Estimated by a model fitted to DFT

Crystal, System, Theory, Remark, Result
polar orthorhombic HfO2, C_Hf-Ta_Hf complex, ML-HSE06, shallow levels aren't counted, transition level above valence band (-1/-2) 4.79 eV
wurtzite GaN, Sc on the Ga sublattice immediately neighbouring a single Ti atom replacing Ga, surrogate HSE06, shallow levels aren't counted, transition level above valence band (+1/0) 2.85 eV
zinc-blende GaAs, "zirconium substituting for gallium next to an extra, interstitial nitrogen atom", ML-estimated HSE06, shallow levels aren't counted, +1/0 thermodynamic level (from VBM) 0.21 eV
diamond-cubic Ge, Bi substituting for Ge and the Mn_i defect side by side, estimated HSE06, shallow levels aren't counted, transition level for +2/+1 relative to the VBM 0.35 eV
corundum (Al2O3), Cd occupying one Al site in the first coordination shell of the F-on-O substitution, ML-estimated HSE06, shallow levels aren't counted, ε(0/-2) − E_V 7.45 eV
zinc-blende InP, Sb at a site normally held by In immediately neighbouring a single Se atom replacing P, ML-predicted HSE06, shallow levels aren't counted, location of ε(+2/+1) above the valence band edge 1 eV
beta-Si3N4, Ti atom occupying a Si site beside a Br atom occupying a N site, ML-predicted HSE06, shallow levels aren't counted, (+1/0) level measured from the valence band maximum 3.27 eV
β-Ga2O3, N on the O sublattice and the N_i defect on neighbouring sites, estimated HSE06, shallow levels aren't counted, +2/+1 thermodynamic level (from VBM) 1.41 eV